Estimated by a model fitted to DFT

GaAs, pair made of sodium at an interstitial site and substitutional nitrogen on the arsenic site
functional: estimated HSE06
association energy (neutral defects, positive = bound): -0.1 eV

antiferrodistortive SrTiO3, pair made of lithium at an interstitial site and substitutional aluminum on the titanium site
functional: estimated HSE06
association energy (E_F at midgap, positive = bound): 0.1 eV

β-Ga2O3 (C2/m), Re on Ga's site next to interstitial Ga
functional: ML-estimated HSE06
association energy (Re_Ga••• + Ga_i••• → (Re_Ga-Ga_i)••••••, positive = bound): -2.43 eV

Ge, pair made of tellurium on a lattice site and tellurium on a lattice site
functional: estimated HSE06
association energy (Te_Ge•• + Te_Ge•• + 2 e⁻ → (Te_Ge-Te_Ge)••, positive = bound): -0.13 eV

ZnO, pair made of substitutional lithium on the zinc site and substitutional iron on the zinc site
functional: surrogate HSE06
association energy (Fe_Zn• + Li_Zn× → (Fe_Zn-Li_Zn)•, positive = bound): 0.9 eV

zinc-blende GaP (F-43m), interstitial H next to interstitial Na
functional: ML-estimated HSE06
association energy (neutral defects, positive = bound): 2.13 eV

4H-SiC (No. 186), pair made of substitutional zinc on the silicon site and substitutional scandium on the carbon site
functional: ML-predicted HSE06
association energy (E_F at the VBM, positive = bound): 2.54 eV

wurtzite AlN (P63mc), Ca on Al's site next to Cl on N's site
functional: ML-estimated HSE06
association energy (Ca_Al× + Cl_N•• → (Ca_Al-Cl_N)••, positive = bound): 0.64 eV

ZnTe (F-43m), La on Zn's site next to interstitial N
functional: ML-predicted HSE06
association energy (La_Zn• + N_i× → (La_Zn-N_i)•, positive = bound): 0.3 eV

α-Al2O3 (No. 167), pair made of sodium at an interstitial site and an aluminum interstitial
functional: ML-predicted HSE06
association energy (Al_i• + Na_i• → (Al_i-Na_i)••, positive = bound): 0.5 eV

bixbyite In2O3, pair made of carbon at an interstitial site and substitutional hafnium on the indium site
functional: ML-predicted HSE06
association energy (Hf_In• + C_i•••• → (Hf_In-C_i)•••••, positive = bound): -1.45 eV

rutile SnO2, pair made of nitrogen at an interstitial site and fluorine at an interstitial site
functional: ML-predicted HSE06
association energy (F_i′ + N_i• → (F_i-N_i)×, positive = bound): 1.11 eV

cubic Sc2O3 (Ia-3), C on O's site next to Zr on Sc's site
functional: ML-predicted HSE06
association energy (C_O•••••• + Zr_Sc• → (C_O-Zr_Sc)•••••••, positive = bound): -1.69 eV

m-ZrO2, pair made of substitutional silicon on the oxygen site and substitutional iodine on the oxygen site
functional: ML-estimated HSE06
association energy (I_O• + Si_O•••••• → (I_O-Si_O)•••••••, positive = bound): -0.18 eV

hexagonal BN, pair made of substitutional indium on the boron site and substitutional gallium on the boron site
functional: ML-predicted HSE06
association energy (neutral defects, positive = bound): -0.12 eV

α-quartz GeO2, pair made of substitutional titanium on the germanium site and substitutional silicon on the germanium site
functional: surrogate HSE06
association energy (neutral defects, positive = bound): 0.01 eV

HfSiO4 (No. 141), pair made of substitutional sulfur on the oxygen site and substitutional magnesium on the hafnium site
functional: ML-HSE06
association energy (Mg_Hf× + S_O•••• → (Mg_Hf-S_O)••••, positive = bound): 3.78 eV

rhombohedral LaAlO3 (No. 167), pair made of a lanthanum vacancy and substitutional tin on the aluminum site
functional: ML-estimated HSE06
association energy (neutral defects, positive = bound): 4.81 eV

CuAu-I ordered InGaAs2 (P-4m2), C on In's site next to Se on As's site, an ordered alloy
functional: surrogate HSE06
association energy (C_In• + Se_As• + e⁻ → (C_In-Se_As)•, positive = bound): -0.12 eV

cubic BAs (No. 216), pair made of chromium at an interstitial site and a boron vacancy
functional: estimated HSE06
association energy (E_F at the VBM, positive = bound): 1.67 eV

alpha-BeO, pair made of lithium at an interstitial site and an oxygen vacancy
functional: ML-predicted HSE06
association energy (V_O•• + Li_i• → (V_O-Li_i)•••, positive = bound): -1.26 eV

Si, pair made of zirconium on a lattice site and carbon on a lattice site
functional: ML-HSE06
association energy (E_F at midgap, positive = bound): 0.66 eV

GaN, pair made of sodium at an interstitial site and substitutional aluminum on the gallium site
functional: ML-HSE06
association energy (Al_Ga× + Na_i• → (Al_Ga-Na_i)•, positive = bound): 0 eV

zinc-blende InP (F-43m), Al on In's site next to interstitial H
functional: ML-predicted HSE06
association energy (Al_In× + H_i• → (Al_In-H_i)•, positive = bound): 0.15 eV

HfZrO4 (Pc), Zn on Hf's site next to Zn on Hf's site, an ordered alloy
functional: ML-predicted HSE06
association energy (Zn_Hf× + Zn_Hf• → (Zn_Hf-Zn_Hf)•, positive = bound): 1.18 eV

o-HfO2 (No. 29), pair made of substitutional carbon on the hafnium site and substitutional boron on the hafnium site
functional: estimated HSE06
association energy (B_Hf′′′ + C_Hf′′′′ → (B_Hf-C_Hf)′′′′′′′, positive = bound): -0.07 eV

molybdenite (MoS2) (No. 194), pair made of substitutional tellurium on the sulfur site and substitutional rhenium on the molybdenum site
functional: surrogate HSE06
association energy (neutral defects, positive = bound): 0 eV

C (No. 227), pair made of nickel at an interstitial site and oxygen on a lattice site
functional: ML-predicted HSE06
association energy (O_C× + Ni_i× → (O_C-Ni_i)×, positive = bound): 2.72 eV

alpha-quartz SiO2 (No. 154), pair made of substitutional antimony on the silicon site and substitutional hafnium on the silicon site
functional: surrogate HSE06
association energy (neutral defects, positive = bound): 0.18 eV

AlAs, pair made of hydrogen at an interstitial site and an aluminum vacancy
functional: surrogate HSE06
association energy (V_Al× + H_i• → (V_Al-H_i)•, positive = bound): 1.26 eV

rutile TiO2 (P42/mnm), interstitial Cl next to interstitial Cr
functional: ML-HSE06
association energy (Cl_i• + Cr_i•• → (Cl_i-Cr_i)•••, positive = bound): 0.26 eV

MgO, pair made of substitutional zirconium on the magnesium site and substitutional gallium on the magnesium site
functional: ML-estimated HSE06
association energy (neutral defects, positive = bound): 1.17 eV